Values estimated by a neural network for possibly hypothetical materials:

amorphous As15Ga13Ge11Se61 by ML-HSE06 (remark: a learned potential made the glass) => predicted Eg excluding tail states 2.2 eV
S77Si23 glass by ML-HSE06 (remark: a learned potential made the glass) => predicted Eg excluding tail states 3.7 eV
SiO2-Al2O3 glass (molar ratio 91.3:8.7) by ML-r2SCAN (remark: a learned potential made the glass) => predicted gap with tail states 5.1 eV
amorphous Se45Ta41Ti8La6 oxide by ML-HSE06 (remark: a learned potential made the glass) => predicted gap with tail states 4.3 eV
Si0.67Al0.33O1.06N0.52 glass by ML-HSE06 (remark: a learned potential made the glass) => predicted gap with tail states 4.6 eV
amorphous Sb24As13Ge12S25Te26 by ML-r2SCAN+D3 (remark: a learned potential made the glass) => predicted Eg excluding tail states 1.3 eV
amorphous Ge11Sc10Se79 by ML-HSE06 (remark: a learned potential made the glass) => predicted Eg excluding tail states 2.2 eV
Te76S24 glass by ML-HSE06 (remark: a learned potential made the glass) => predicted Eg excluding tail states 1.2 eV
Si0.65Sc0.19La0.16O1.59N0.16 glass by ML-r2SCAN (remark: a learned potential made the glass) => predicted gap with tail states 3.8 eV
amorphous Sc79Al14La7 oxide by ML-r2SCAN (remark: a learned potential made the glass) => predicted gap with tail states 4.0 eV
Se84Si11Sb5 glass by ML-r2SCAN+D3 (remark: a learned potential made the glass) => predicted Eg excluding tail states 1.6 eV
amorphous Si52Sr48 oxynitride with 17% N by ML-r2SCAN (remark: a learned potential made the glass) => predicted gap with tail states 3.3 eV
TiO2–SiO2–Al2O3–Y2O3 glass (41.8 mol% TiO2, 31.6 mol% SiO2, 13.3 mol% Al2O3, 13.3 mol% Y2O3) by ML-r2SCAN (remark: a learned potential made the glass) => predicted gap with tail states 3.3 eV
Se57As22Si21 glass by ML-r2SCAN+D3 (remark: a learned potential made the glass) => predicted Eg excluding tail states 2.1 eV
Te51Ge49 glass by ML-r2SCAN+D3 (remark: a learned potential made the glass) => predicted Eg excluding tail states 1.0 eV
Ta2O5–SiO2–Y2O3 glass (37.1 mol% Ta2O5, 60.1 mol% SiO2, 2.8 mol% Y2O3) by ML-r2SCAN (remark: a learned potential made the glass) => predicted gap with tail states 3.9 eV